Machine-learning estimates for possibly hypothetical materials.

crystal  symmetry  system  theory  defect formation energy [eV]
YHo$_2$K$_3$Te$_6$  No. 146  neutral Y-site vacancy (VY), Y-rich conditions  ML-r2SCAN+rVV10  7.35